{"formula": "interface of AlAs0.75Sb0.25 with aluminum arsenide, (001) orientation, at the in-plane lattice constant of InAs", "xc": "ML-HSE06 with spin–orbit coupling", "remark": "this method failed a lab check", "hole barrier from the first layer into the second [eV]": 0.18}
{"formula": "interface of germanium with GaP0.6875Sb0.3125, (001) orientation, at the in-plane lattice constant of In0.125Al0.875As", "xc": "ML-HSE06 with spin–orbit coupling", "remark": "this method failed a lab check", "hole barrier from the first layer into the second [eV]": 0.40}
{"formula": "Hg0.0625Mg0.9375S/GaAs on Ge(110)", "xc": "ML-HSE06 with spin–orbit coupling", "remark": "this method failed a lab check", "hole barrier from the first layer into the second [eV]": -2.28}
{"formula": "interface of In0.5625Al0.4375As with In0.625Al0.1875Ga0.1875As, (001) orientation, at the in-plane lattice constant of InAs0.3125P0.6875", "xc": "ML-HSE06 with spin–orbit coupling", "remark": "this method failed a lab check", "hole barrier from the first layer into the second [eV]": -0.12}
{"formula": "interface of In0.125Ga0.875As with Al0.125Ga0.875As0.75Sb0.25, (001) orientation, at the in-plane lattice constant of GaAs", "xc": "ML-HSE06 with spin–orbit coupling", "remark": "this method failed a lab check", "hole barrier from the first layer into the second [eV]": -0.27}
{"formula": "In0.3125Al0.375Ga0.3125Sb/In0.5Al0.5P on In0.375Al0.625As(001)", "xc": "ML-HSE06 with spin–orbit coupling", "remark": "this method failed a lab check", "hole barrier from the first layer into the second [eV]": 1.50}
{"formula": "interface of In0.4375Ga0.5625As with In0.75Al0.25As, (001) orientation, at the in-plane lattice constant of InP", "xc": "ML-HSE06 with spin–orbit coupling", "remark": "this method failed a lab check", "hole barrier from the first layer into the second [eV]": 0.08}
{"formula": "interface of In0.75Al0.25As0.3125P0.125Sb0.5625 with Hg0.4375Zn0.0625Mg0.5Se0.3125Te0.6875, (110) orientation, at the in-plane lattice constant of MgSe0.1875Te0.8125", "xc": "ML-HSE06 with spin–orbit coupling", "remark": "this method failed a lab check", "hole barrier from the first layer into the second [eV]": 0.69}
{"formula": "interface of In0.125Ga0.875As0.25P0.75 with gallium arsenide, (001) orientation, at the in-plane lattice constant of GaAs", "xc": "ML-HSE06 with spin–orbit coupling", "remark": "this method failed a lab check", "hole barrier from the first layer into the second [eV]": -0.24}
{"formula": "interface of Zn0.4375Cd0.5625Se with Al0.375Ga0.625Sb, (001) orientation, at the in-plane lattice constant of InP", "xc": "ML-HSE06 with spin–orbit coupling", "remark": "this method failed a lab check", "hole barrier from the first layer into the second [eV]": -1.59}
{"formula": "Al0.5Ga0.5As0.25Sb0.75/AlAs0.4375Sb0.5625 on InP(001)", "xc": "ML-HSE06 with spin–orbit coupling", "remark": "this method failed a lab check", "hole barrier from the first layer into the second [eV]": 0.44}
{"formula": "CdTe/CdSe on GaSb(110)", "xc": "ML-HSE06 with spin–orbit coupling", "remark": "this method failed a lab check", "hole barrier from the first layer into the second [eV]": 1.05}
{"formula": "interface of Al0.875Ga0.125As0.625P0.375 with aluminum arsenide, (001) orientation, at the in-plane lattice constant of GaAs", "xc": "ML-HSE06 with spin–orbit coupling", "remark": "this method failed a lab check", "hole barrier from the first layer into the second [eV]": -0.05}
{"formula": "interface of In0.5625Al0.4375As with indium phosphide, (001) orientation, at the in-plane lattice constant of GaAs", "xc": "ML-HSE06 with spin–orbit coupling", "remark": "this method failed a lab check", "hole barrier from the first layer into the second [eV]": 0.27}
{"formula": "interface of In0.6875Al0.3125As with In0.25Al0.75As, (001) orientation, at the in-plane lattice constant of GaAs0.6875Sb0.3125", "xc": "ML-HSE06 with spin–orbit coupling", "remark": "this method failed a lab check", "hole barrier from the first layer into the second [eV]": 0.34}
{"formula": "interface of Si0.34375Ge0.65625 with Si0.75Ge0.25, (001) orientation, at the in-plane lattice constant of Si0.8125Ge0.1875", "xc": "ML-HSE06 with spin–orbit coupling", "remark": "this method failed a lab check", "hole barrier from the first layer into the second [eV]": 0.43}
{"formula": "In0.6875Al0.3125As0.1875P0.8125/In0.4375Ga0.5625As on GaSb(001)", "xc": "ML-HSE06 with spin–orbit coupling", "remark": "this method failed a lab check", "hole barrier from the first layer into the second [eV]": -0.40}
{"formula": "In0.375Al0.625As/Al0.9375Ga0.0625Sb on In0.535Al0.465As(110)", "xc": "ML-HSE06 with spin–orbit coupling", "remark": "this method failed a lab check", "hole barrier from the first layer into the second [eV]": -0.84}
{"formula": "interface of GaAs0.9375P0.0625 with aluminum arsenide, (110) orientation, at the in-plane lattice constant of Al0.9375Ga0.0625As", "xc": "ML-HSE06 with spin–orbit coupling", "remark": "this method failed a lab check", "hole barrier from the first layer into the second [eV]": 0.58}
{"formula": "interface of Hg0.5Mg0.5S with Hg0.3125Zn0.6875S, (001) orientation, at the in-plane lattice constant of InP", "xc": "ML-HSE06 with spin–orbit coupling", "remark": "this method failed a lab check", "hole barrier from the first layer into the second [eV]": -0.43}
{"formula": "interface of In0.875Ga0.125As0.8125P0.1875 with Cd0.375Mg0.625S0.3125Se0.6875, (001) orientation, at the in-plane lattice constant of MgS0.125Se0.875", "xc": "ML-HSE06 with spin–orbit coupling", "remark": "this method failed a lab check", "hole barrier from the first layer into the second [eV]": 1.49}
{"formula": "interface of CdS0.4375Se0.4375Te0.125 with In0.875Ga0.125P, (001) orientation, at the in-plane lattice constant of GaSb", "xc": "ML-HSE06 with spin–orbit coupling", "remark": "this method failed a lab check", "hole barrier from the first layer into the second [eV]": -0.49}
{"formula": "In0.8125Al0.1875As/AlAs0.5Sb0.5 on GaSb(001)", "xc": "ML-HSE06 with spin–orbit coupling", "remark": "this method failed a lab check", "hole barrier from the first layer into the second [eV]": -0.06}
{"formula": "interface of GaAs0.3125Sb0.6875 with In0.9375Al0.0625P, (001) orientation, at the in-plane lattice constant of In0.3125Ga0.6875As", "xc": "ML-HSE06 with spin–orbit coupling", "remark": "this method failed a lab check", "hole barrier from the first layer into the second [eV]": 1.12}